crystal & symmetry & method & remark & result \\
\hline
YFe2Bi10Rh3 & P4mm & ML-HSE & - & estimated band gap E$_{g}$ 0.00 eV \\
CaMgPd3O8 & R-3m & ML-HSE & - & optical permittivity ε$_{opt}$ 5.02 \\
Si$_{30.8}$Y$_{4.2}$O$_{59.1}$N$_{5.8}$ glass & - & ML-r²SCAN & a learned potential made the glass & formation energy per atom -2.80 eV per atom \\
Sc$_{2}$ZrIr & F$\bar{4}$3m, cubic & ML-r²SCAN & - & G 31.2 GPa \\
LaFeO$_{3}$(100) on a Si(110) substrate, coincidence cell 2 & - & ML-r2SCAN+rVV10 with HSE06 band edges & - & valence-band offset (LaFeO$_{3}$ minus Si) -2.41 eV \\
amorphous Si62Al26Y12 oxynitride with 6% N & - & ML-r²SCAN & a learned potential made the glass & formation energy per atom -2.93 eV per atom \\
amorphous Si42Hf35Al16Te7 oxide & - & ML-r2SCAN+rVV10 & a learned potential made the glass & tensile modulus 88 GPa \\
La$_{25.5}$Si$_{6.6}$Al$_{6.6}$O$_{61.3}$ glass & - & ML-r²SCAN & a learned potential made the glass & formation energy per atom -3.47 eV per atom \\